Neural-network predictions (not simulated directly):

ML-DD-RSH-CAM gives As on Se's site in Bi2Se3 in C2/m (remark: further charges may be stable) a (+1/0) charge transition level above the VBM of 0.39 eV.
ML-r²SCAN with HSE06 band edges predicts that interstitial O in K2Pb(SeO4)2 in R-3m, no. 166 (remark: further charges may be stable) has a (+1/0) charge transition level above the VBM of 1.53 eV.
ML-HSE06 gives Fe on Mg's site in Mg2SbN3 in Cmc21 (remark: further charges may be stable) a (+1/0) charge transition level above the VBM of 2.10 eV.
ML-r²SCAN with HSE06 band edges predicts that interstitial O in Li8TeO6 in R-3, no. 148 (remark: further charges may be stable) has a (+1/0) charge transition level above the VBM of 0.58 eV.
ML-r²SCAN with HSE06 band edges predicts that interstitial O in LaAsO4 in P21/c, no. 14 (remark: further charges may be stable) has a (+1/0) charge transition level above the VBM of 1.50 eV.
ML-HSE06 gives a vacancy on the Ta sublattice in AlTaO4 in C2/m, no. 12 (remark: further charges may be stable) a (+1/0) charge transition level above the VBM of 1.36 eV.
ML-DD-RSH-CAM gives the H interstitial in Bi4V2O11 in P-1, no. 2 (remark: further charges may be stable) a (+1/0) charge transition level above the VBM of 2.04 eV.
ML-DD-RSH-CAM gives Sn incorporated on the Cd sublattice in AgCd2GaS4 in I-42m, no. 121 (remark: further charges may be stable) a (+1/0) charge transition level above the VBM of 1.90 eV.
ML-HSE06 predicts that interstitial Se in Mg7Tl2SeS9 in Cm, no. 8 (remark: further charges may be stable) has a (+1/0) charge transition level above the VBM of 0.61 eV.
ML-r²SCAN with HSE06 band edges predicts that interstitial H in In2Ti2O7 in C2/m (remark: further charges may be stable) has a (+1/0) charge transition level above the VBM of 4.04 eV.
ML-r²SCAN with HSE06 band edges predicts that N incorporated on the O sublattice in Ba3Y2Si3O12 in Ia-3d, no. 230 (remark: further charges may be stable) has a (+1/0) charge transition level above the VBM of 1.47 eV.
ML-HSE06 gives a vacancy on the S sublattice in Ca2MgWS6 in P21/c, no. 14 (remark: further charges may be stable) a (+1/0) charge transition level above the VBM of 1.60 eV.
ML-r²SCAN with HSE06 band edges gives F on O's site in Ca3Al3NbSi2O14 in P321 (remark: further charges may be stable) a (+1/0) charge transition level above the VBM of 4.48 eV.
ML-HSE06 gives O incorporated on the As sublattice in AuGeAs in C2, no. 5 (remark: further charges may be stable) a (+1/0) charge transition level above the VBM of 0.37 eV.
ML-r²SCAN with HSE06 band edges predicts that Al incorporated on the Mg sublattice in Mg2V2O7 in P-1, no. 2 (remark: further charges may be stable) has a (+1/0) charge transition level above the VBM of 3.18 eV.
ML-HSE06 predicts that Cl incorporated on the S sublattice in In2S3 in R-3c, no. 167 (remark: further charges may be stable) has a (+1/0) charge transition level above the VBM of 1.39 eV.